Rough figures, taken from calculations and perturbed at random.

Based on approximate r2SCAN, the E(d = 4.92 Å) − E(nearest pair) for q = -2 (lowest found) for C on the O site neighboring Sn on the Hf site (C<sub>O</sub>–Sn<sub>Hf</sub>) in monoclinic HfO<sub>2</sub> (P2<sub>1</sub>/c) is estimated at 0.97 eV.
Within approximate r2SCAN, the E(d = 3.98 Å) − E(nearest pair) for q = -1 (lowest found) for Nb on the Mo site neighboring Se on the S site (Nb<sub>Mo</sub>–Se<sub>S</sub>) in 2H-MoS<sub>2</sub> (P6<sub>3</sub>/mmc) comes to about 0.03 eV.
Note on F on the O site neighboring Na on the Sr site (F<sub>O</sub>–Na<sub>Sr</sub>) in tetragonal SrTiO<sub>3</sub> (remark: sensitive to the host's soft mode; the perfect host can distort, which the reference lacks): E(d = 4.73 Å) − E(nearest pair) for q = 0 (lowest found) with approximate r2SCAN is about -0.30 eV.
For the E(d = 3.74 Å) − E(nearest pair) for q = +3 (lowest found) of F on N's site next to Ge on Ga's site in wurtzite GaN (P63mc), approximate r2SCAN yields -0.53 eV.
This section concerns substitutional Bi neighboring substitutional Sb (Bi<sub>Si</sub>–Sb<sub>Si</sub>) in Si, whose E(d = 5.45 Å) − E(nearest pair) for q = +2 (lowest found) in approximate r2SCAN is -0.41 eV.
Question: For Al on the Ga site neighboring Be on the Ga site (Al<sub>Ga</sub>–Be<sub>Ga</sub>) in GaN, what is the E(d = 4.5 Å) − E(nearest pair) for q = -1 (lowest found) in approximate r2SCAN? Answer: about 0.0 eV.
In approximate r2SCAN, the E(d = 4.05 Å) − E(nearest pair) for q = -1 (lowest found) associated with C on the O site neighboring F on the O site (C<sub>O</sub>–F<sub>O</sub>) in monoclinic ZrO<sub>2</sub> (P2<sub>1</sub>/c) is 0.32 eV.
The E(d = 4.57 Å) − E(nearest pair) for q = +2 (lowest found) that approximate r2SCAN assigns to F on the O site neighboring Nb on the Ti site (F<sub>O</sub>–Nb<sub>Ti</sub>) in rutile TiO<sub>2</sub> (remark: sensitive to the host's soft mode) is -0.31 eV.
Result for F on the O site neighboring Hf on the Al site (F<sub>O</sub>–Hf<sub>Al</sub>) in α-Al<sub>2</sub>O<sub>3</sub> (R-3c), approximate r2SCAN level, E(d = 4.33 Å) − E(nearest pair) for q = +2 (lowest found): about -0.2 eV.
